Approximate values: calculated results with some random noise added.

The predicted upper limit on E_mig for 3D diffusion for migration of the F_O–V_O pair in ZnO (P6₃mc, hexagonal, wurtzite, singly positive), using approximate r2SCAN, is about 2.5 eV.
The entry for migration of the Be_Y–V_Y pair in YOF (R3̄m, rhombohedral, rhombohedral, net charge -4) (remark: The guest and the vacancy have formal charges of one sign, so they may repel, and be kept together only by the definition; The lowest form's or the saddle's largest moves, in the smaller cell and then in HSE06, add up to over 0.8 Å, so HSE06's value is less sure) records the approximate r2SCAN upper limit on E_mig for 3D diffusion as 3.38 eV.
The upper limit on E_mig for 3D diffusion obtained with approximate r2SCAN for Br migration by the interstitial mechanism in InGaZnO4 (P2/m, ordered crystalline, charge -1) (remark: r2SCAN's barrier changed by -0.40 eV from the smaller supercell to the larger, so it may not be converged in the cell's size; In r2SCAN another form that isn't compact lies up to 0.2 eV below the one that the barrier counts from) is about 3.57 eV.
Checked the approximate r2SCAN upper limit on E_mig for 3D diffusion for fluorine interstitial migration in Al₂O₃ (C2/m, monoclinic, θ-phase, singly negative) and got 2.6 eV.
Modelling chromium interstitial migration in ZrO₂ (P2₁/c, monoclinic, monoclinic, triply positive, unpaired electrons: 3) with approximate r2SCAN, one finds that the upper limit on E_mig for 3D diffusion is about 2.8 eV.
Note on hydrogen interstitial migration in AlN (P6₃mc, hexagonal, wurtzite, singly negative): upper limit on E_mig for 3D diffusion with approximate r2SCAN is 2.41 eV.
As for iron interstitial migration in Al₂O₃ (C2/m, monoclinic, θ-phase, triply positive, unpaired electrons: 5), the upper limit on E_mig for 3D diffusion with approximate r2SCAN comes out at about 1.54 eV.
The value we adopt for the approximate r2SCAN upper limit on E_mig for 3D diffusion of nitrogen interstitial migration in Al₂O₃ (C2/m, monoclinic, θ-phase, singly negative) is 3.0 eV.
For the upper limit on E_mig for 3D diffusion of Ge migration by the interstitial mechanism in AlN (P63mc, wurtzite, charge +4) (remark: In r2SCAN a form with the displaced host atom further from the guest, or the host further rearranged, lies up to 0.5 eV below the lowest compact form), approximate r2SCAN yields about 3.2 eV.
If you need the upper bound to the energy barrier for 2D migration in the (0 1 0) plane for Na migration by the interstitial mechanism in HfO2 (Pca21, polar orthorhombic, charge +1) (remark: 2 of the search's elastic bands or relaxations gave no result, which could hide a lower path), approximate r2SCAN gives 2.4 eV.
The value we adopt for the approximate r2SCAN upper bound to the energy barrier for 2D migration in the (2 0 1̄) plane of arsenic interstitial migration in Al₂O₃ (C2/m, monoclinic, θ-phase, singly negative) is 2.8 eV.
The approximate r2SCAN value of the upper limit on E_mig for 3D diffusion for migration of the O_N–V_N pair in AlN (P6₃mc, hexagonal, wurtzite, doubly positive) (remark: The guest and the vacancy have formal charges of one sign, so they may repel, and be kept together only by the definition) is 5.28 eV.
Evaluating the upper limit on E_mig for 3D diffusion for lanthanum interstitial migration in YF₃ (Pnma, orthorhombic, orthorhombic, triply positive) (remark: In r2SCAN a form with the displaced host atom further from the guest, or the host further rearranged, lies up to 0.4 eV below the lowest compact form) with approximate r2SCAN gives about 1.95 eV.
Result for nickel interstitial migration in YF₃ (Pnma, orthorhombic, orthorhombic, doubly positive, unpaired electrons: 2), approximate r2SCAN level, upper limit on E_mig for 3D diffusion: 2.70 eV.
